Machine-learning estimates, not calculations

Task: estimate the ML-estimated r2SCAN+rVV10 result for Pm-3n Mo3Ge(110) on P63/mmc AgCoO2(0001) (remark: this method failed a lab check: work of separation).
Answer: work of separation 3.06 J/m²

Q: What does ML-estimated r2SCAN+rVV10 give for bismuth metasilicate (110) deposited on strontium stannate (010)?
A: The work of separation is 1.31 J/m².

Q: What does ML-estimated r2SCAN+rVV10 give for bismuth oxychloride (001) deposited on beryllium telluride (100)?
A: The work of separation is 0.66 J/m².

Q: What does ML-estimated r2SCAN+rVV10 give for iridium oxide (101) deposited on Ti2InN(0001)?
A: The work of separation is 6.64 J/m².

Task: estimate the ML-estimated r2SCAN+rVV10 result for TmMg(100) deposited on hafnium disulfide (0001) (remark: this method failed a lab check: work of separation).
Answer: work of separation 2.1 J/m²

Task: estimate the ML-estimated r2SCAN+rVV10 result for the interface between strontium(001) and dimolybdenum carbide (111) (ζ-Fe2N type) (remark: this method has passed no lab check, and failed one on pairs that react).
Answer: work of separation 1.92 J/m²

Q: What does ML-estimated r2SCAN+rVV10 give for P63/mmc Ti2AlC(0001) on I41/amd WB(001)?
A: The work of separation is 5.44 J/m².

Task: estimate the ML-estimated r2SCAN+rVV10 result for I41md TaP(101) on Pm-3m NiAl(110).
Answer: work of separation 2.84 J/m²

Task: estimate the ML-estimated r2SCAN+rVV10 result for aluminum(111) deposited on zirconium dihydride (101).
Answer: work of separation 1.9 J/m²

Task: estimate the ML-estimated r2SCAN+rVV10 result for the interface between Al3Sc(111) and yttrium orthovanadate (100) (zircon type) (remark: this method failed a lab check: a work of adhesion's change between two substrates).
Answer: work of separation 1.1 J/m²

Task: estimate the ML-estimated r2SCAN+rVV10 result for Fm-3m Xe(100) on R-3m Bi2Se3(0001).
Answer: work of separation 0.17 J/m²

Task: estimate the ML-estimated r2SCAN+rVV10 result for Im-3m Na(100) on R-3m KTbS2(10-14) (remark: this method failed a lab check: work of separation).
Answer: work of separation 0.64 J/m²

Task: estimate the ML-estimated r2SCAN+rVV10 result for Pd7Se4(100) deposited on HoHg(110).
Answer: work of separation 2.89 J/m²

Task: estimate the ML-estimated r2SCAN+rVV10 result for P4132 Mo3Al2C(100) on Pbcn Mo2C(111).
Answer: work of separation 5.23 J/m²

Task: estimate the ML-estimated r2SCAN+rVV10 result for ditantalum silicide (101) deposited on iridium(110).
Answer: work of separation 6.1 J/m²

Task: estimate the ML-estimated r2SCAN+rVV10 result for yttrium dihydride (110) deposited on ruthenium aluminide (100).
Answer: work of separation 3.3 J/m²

Task: estimate the ML-estimated r2SCAN+rVV10 result for silver(110) deposited on NbIr3(111).
Answer: work of separation 2.78 J/m²

Task: estimate the ML-estimated r2SCAN+rVV10 result for Fm-3m Ag(100) on Pm-3m ZrIr3(111).
Answer: work of separation 2.95 J/m²

Task: estimate the ML-estimated r2SCAN+rVV10 result for R-3m CaCN2(01-12) on Fm-3m PbS(110).
Answer: work of separation 0.44 J/m²

Task: estimate the ML-estimated r2SCAN+rVV10 result for barium trisulfide (101) deposited on lead telluride (111).
Answer: work of separation 0.48 J/m²

Task: estimate the ML-estimated r2SCAN+rVV10 result for LiPb(10-11) deposited on Ta2GaC(0001).
Answer: work of separation 2.65 J/m²

Q: What does ML-estimated r2SCAN+rVV10 give for nickel(111) deposited on Cu3Au(110)?
A: The work of separation is 3.16 J/m².

Q: What does ML-estimated r2SCAN+rVV10 give for Au(001) on WSi2(001) (molybdenum disilicide structure) (remark: this method has passed no lab check, and failed one on pairs that react)?
A: The work of separation is 2.88 J/m².

Q: What does ML-estimated r2SCAN+rVV10 give for titanium aluminide (110) deposited on SmRh(100)?
A: The work of separation is 4.05 J/m².